Estimates, from a fitted model

For each compound: ML-estimated specific resistance [μΩ cm]; ML-estimated thermal conductivity [W/(m K)]; ML-estimated polycrystalline Young's modulus [GPa]
EuGe3Mn | 190 4.22 112
cubic DyCu2Sn (Fm-3m, No. 225) | 27.1 28.8 113
Ce2Sc12Ge13Cu4 | 91 3.82 148
Y5Rh2In4 | 58 14.1 102
Ti6Rh16Si7 | 200 3.93 255
Li2Ti3Pd4 | 39.7 21.7 118
Ce3InC0.8406Zr0.0934N0.025 | 190 1.35 79
Ir2AlO | 29.0 32.1 281